# ML estimates for possibly hypothetical materials (not simulated directly)

[ML-HSE06] In3AlP4 (P-43m), Y on In's site (remark: further charges may be stable): charge-state transition level (+/0) referenced to the VBM = 0.01 eV
[ML-HSE06] YBiS3 (P21/m), S on Bi's site (remark: further charges may be stable): charge-state transition level (+/0) referenced to the VBM = 0.90 eV